Values estimated by a neural network (not calculations):

Formula & Symmetry & Theory & Remark & Predicted bandgap energy [eV] \\
\hline
Mg3CdInPbCl11 & Pc & ML-HSE06 & - & 4.12 \\
Nd3CuGaSe7 & P63 & ML-HSE06 & 4f levels left out & 0.00 \\
Fe(BCl$_{4}$)$_{2}$ & C2/c & ML-HSE06 & - & 3.98 \\
LaGd$_{7}$Ga$_{8}$O$_{24}$ & Cm & ML-HSE06 & - & 5.82 \\